1. Hf2Si on GaP(001): ML-r2SCAN with HSE06 band edges (remark: this method failed a lab check) n-SBH 1.02 eV
2. ErSi in contact with AlGaN2 (0001): ML-r2SCAN with HSE06 band edges (remark: this method failed a lab check; 4f levels left out) n-SBH 0.86 eV
3. Yb in contact with AlSb (110): ML-r2SCAN with HSE06 band edges (remark: this method failed a lab check) n-SBH 0.64 eV
4. ScSn2 in contact with Ge (110): ML-r2SCAN with HSE06 band edges (remark: this method failed a lab check) n-SBH 0.44 eV